{"formula": "Fr4H2BrCl", "sg": "R-3m, no. 166", "xc": "ML-HSE06 hybrid DFT", "predicted least direct gap [eV]": 3.81}
{"formula": "Cs2Se", "sg": "Fm-3m", "case": "at 300 K", "xc": "ML-r2SCAN+rVV10", "four phonon percent of heat carrying phonons scattering": 18.2}